# Machine-learning estimates (not calculations)

intermetallic V$_{3}$Mn (Cmcm) by ML-r²SCAN → reflectance (550 nm) 56.1 %
francium aluminum nitride (Fr$_{6}$Al$_{2}$N) (I4/mmm) by ML-r²SCAN → resistivity times mean free path along best axis 51.7 ×10⁻¹⁶ Ω m²
WO(VO4) (Pna21) by ML-r2SCAN+U shifted to the HSE06 gap → predicted onset above band gap 0.336 eV
intermetallic CuIr$_{3}$ (I4/mmm) by ML-r²SCAN → universal anisotropy index 0.45